Rough figures, taken from calculations and perturbed at random.

The approximate r2SCAN upper bound on the migration barrier in the (0 1 0) plane for Zn hopping between interstitial positions in ordered ferroelectric Hf0.5Zr0.5O2 (doubly positive) is about 2.4 eV.
For Hf hopping between interstitial positions in α-quartz germanium dioxide (doubly positive) (remark: The program warned of excitonic_instability at the lowest form or on the highest hop, so an electronic state may not be the lowest; At the highest saddle the closed shell isn't the lowest electronic state), approximate r2SCAN gives the upper bound to the energy barrier for migration in three dimensions as 2.39 eV.
Turning to Si migration by the interstitial mechanism in BeO (P63mc, wurtzite, charge +4) (remark: In r2SCAN another form that isn't compact lies up to 0.5 eV below the one that the barrier counts from), the approximate r2SCAN upper bound to the energy barrier for migration in three dimensions amounts to 2.60 eV.
The approximate r2SCAN upper bound to the energy barrier for migration in three dimensions for Va_Y-mediated Mg_Y diffusion in rhombohedral yttrium oxyfluoride (net charge -4) (remark: 1 of the search's elastic bands or relaxations gave no result, which could hide a lower path; The guest and the vacancy have formal charges of one sign, so they may repel, and be kept together only by the definition) is about 3.0 eV.
The approximate r2SCAN value of the upper bound to the energy barrier for migration in three dimensions for Sb hopping between interstitial positions in wurtzite zinc oxide (triply positive) (remark: In r2SCAN a form with the displaced host atom further from the guest, or the host further rearranged, lies up to 0.3 eV below the lowest compact form) is about 0.66 eV.
Result for Ni migration by the vacancy mechanism in TiSi2 (Fddd, C54, on Ti's site, paired with a vacancy of Ti), approximate r2SCAN level, upper bound to the energy barrier for migration in three dimensions: about 4.16 eV.
Approximate r2SCAN | Br hopping between interstitial positions in wurtzite aluminum nitride (singly negative) (remark: r2SCAN's barrier changed by +0.30 eV from the smaller supercell to the larger, so it may not be converged in the cell's size) | upper bound to the energy barrier for migration in three dimensions | about 2.58 eV
The value we adopt for the approximate r2SCAN upper bound on the migration barrier in the (1 0 0) plane of Co hopping between interstitial positions in β-gallium oxide (triply positive) (remark: r2SCAN's barrier changed by -0.31 eV from the smaller supercell to the larger, so it may not be converged in the cell's size; At the highest saddle the closed shell isn't the lowest electronic state; If the spin changes on the way, to 4 unpaired electrons, the barrier in r2SCAN in the smaller cell could be as low as 1.05 eV; In r2SCAN, in the smaller cell, this record's own spin lies at only 0.96 eV at the highest saddle of the path with 4 unpaired electrons; If the spin changes on the way, to 2 unpaired electrons, the barrier in r2SCAN could be as low as 0.83 eV; If the spin changes on the way, to 2 unpaired electrons, the barrier in HSE06 could be as low as 0.78 eV; In r2SCAN, in the smaller cell, this record's own spin lies at only 0.80 eV at the highest saddle of the path with 2 unpaired electrons) is about 2.43 eV.
With exchange and correlation described by approximate r2SCAN, the upper bound to the energy barrier for migration in three dimensions for Cr hopping between interstitial positions in wurtzite gallium nitride (triply positive, unpaired electrons: 3) is about 2.6 eV.
Going by approximate r2SCAN, the upper bound to the energy barrier for migration in three dimensions for Ga hopping between interstitial positions in θ-alumina (singly positive) should be 2.45 eV.
With exchange and correlation described by approximate r2SCAN, the upper bound to the energy barrier for migration in three dimensions for H hopping between interstitial positions in monoclinic hafnium oxide (singly negative) (remark: The r2SCAN search in the smaller supercell gave a path whose top lies 0.5 eV above this path's highest saddle in that same cell) is about 1.9 eV.
The entry for Va_O-mediated S_O diffusion in garnet YAG (net charge 0) (remark: At the highest saddle the closed shell isn't the lowest electronic state) records the approximate r2SCAN upper bound to the energy barrier for migration in three dimensions as about 3.5 eV.
For Mo hopping between interstitial positions in zircon-type hafnium silicate (doubly positive, unpaired electrons: 2), the upper bound to the energy barrier for migration in three dimensions expected from approximate r2SCAN is about 3.41 eV.
The upper bound on the migration barrier in the (0 0 1) plane for H hopping between interstitial positions in ordered zincblende In0.5Ga0.5As (singly positive), according to approximate r2SCAN, is about 0.58 eV.
Turning to Sn hopping between interstitial positions in wurtzite gallium nitride (doubly positive), the approximate r2SCAN upper bound to the energy barrier for migration in three dimensions amounts to 2.24 eV.
With exchange and correlation described by approximate r2SCAN, the upper bound to the energy barrier for migration in three dimensions for La migration by the interstitial mechanism in AlN (P63mc, wurtzite, charge +3) (remark: In r2SCAN a form with the displaced host atom further from the guest, or the host further rearranged, lies up to 1.0 eV below the lowest compact form) is 2.23 eV.
We report the approximate r2SCAN upper bound to the energy barrier for migration in three dimensions for Va_S-mediated Se_S diffusion in bulk 2H-tungsten disulfide (net charge 0) (remark: At the highest saddle the closed shell isn't the lowest electronic state; If the spin changes on the way, to 2 unpaired electrons, the barrier in r2SCAN could be as low as 3.18 eV; If the spin changes on the way, to 2 unpaired electrons, the barrier in HSE06 could be as low as 3.23 eV) as about 5.07 eV.
The upper bound to the energy barrier for migration in three dimensions for Be hopping between interstitial positions in zircon-type ZrSiO4 (doubly positive), according to approximate r2SCAN, is 2.85 eV.
